Surrogate-model predictions

formula & symmetry & system & method & result \\
\hline
rutile TiO2 & P42/mnm & Ge_Ti-Nb_Ti complex & ML-predicted HSE06 & reaction energy gain for Ge_Ti(0) + Nb_Ti(0) → Ge_Ti–Nb_Ti(0) -0.05 eV \\
bixbyite In2O3 & Ia-3 & O at a site normally held by In paired with Zr at a site normally held by In at nearest-neighbour distance & ML-estimated HSE06 & fixed-charge binding energy for O_In(+2) + Zr_In(+1) → O_In–Zr_In(+3) -0.09 eV \\
α-quartz GeO2 & P3121 & one Cd atom in place of a host Ge atom next to one P atom in place of a host Ge atom & ML-estimated HSE06 & complex binding energy with E_F at mid-gap 1.9 eV \\
wurtzite ZnO & - & Sn_Zn-Zn_i pair & ML-HSE06 & binding energy (Fermi level at mid-gap) -1.9 eV \\
4H-SiC & P63mc & complex of an extra N atom between lattice sites and the Al-on-C substitution at nearest-neighbour separation & ML-estimated HSE06 & binding energy of the pair in charge state +1 1.69 eV \\
polar orthorhombic HfO2 & - & La_Hf-Mn_i complex & ML-HSE06 & binding energy of the -3 complex 0.1 eV \\
wurtzite GaN & P63mc & one Hf atom in place of a host Ga atom directly beside a single Ga vacancy & ML-HSE06 & equilibrium binding energy at the valence band's top -0.31 eV \\
cuprite Cu2O & - & Mg substituting for Cu directly beside I substituting for O & surrogate HSE06 & energy released by the reaction I_O(+1) + Mg_Cu(+1) → I_O–Mg_Cu(+2) -0.22 eV \\
w-AlN & - & La_Al-V_Al complex & ML-predicted HSE06 & binding energy (positive if they attract) (La_Al(0) + v_Al(-2) → La_Al–v_Al(-2)) 0.95 eV \\
InGaZnO4 & P2/m & Ag_Ga-Hf_Zn pair, an ordered alloy & ML-HSE06 & binding energy for all-neutral constituents 5.08 eV \\
alpha-Al2O3 & R-3c & Ni_Al substitution next to interstitial hydrogen & ML-estimated HSE06 & complex binding energy for total charge -3 -0.07 eV \\
Hf0.5Zr0.5O2 in hafnia's polar orthorhombic form, with Hf and Zr in alternate (001) planes & - & In_Hf-V_O complex & estimated HSE06 & energy gain upon In_Hf(-1) + v_O(-1) → In_Hf–v_O(-2) 0.92 eV \\
c-Si & - & C_i interstitial next to a cobalt interstitial & ML-estimated HSE06 & binding energy (positive if they attract) (C_i(-1) + Co_i(0) → C_i–Co_i(-1)) 1.7 eV \\
C (carbon) & Fd$\bar{3}$m, No. 227 & defect pair of vanadium at a substitutional site and a C self-interstitial & surrogate HSE06 & E$_b$ (vanadium$_{\mathrm{C}}^{0}$ + C$_{\mathrm{i}}^{0}$ -> (vanadium$_{\mathrm{C}}$–C$_{\mathrm{i}}$)$^{0}$, isolated defects minus complex) 3.48 eV \\
zinc-blende CdTe & F-43m & N_Te-Co_i pair & ML-predicted HSE06 & binding energy (positive if they attract) (N_Te(-1) + Co_i(+2) → N_Te–Co_i(+1)) 0.89 eV \\
hexagonal boron nitride & - & Ti substitutional on B paired with interstitial vanadium & surrogate DFT-HSE06 & complex binding energy (positive if bound) for Ti$_\text{B}^{+}$ + vanadium$_\text{i}^{2+}$ ⇌ (Ti$_\text{B}$–vanadium$_\text{i}$)$^{3+}$ -1.06 eV \\